Machine-learning estimates, not calculations

Q: What does ML-predicted HSE06 give for the Cr–In complex (Cr_i–In_Hf) in monoclinic HfO2 (remark: shallow levels aren't counted)?
A: The (0/-) charge transition level above the VBM is 4.05 eV.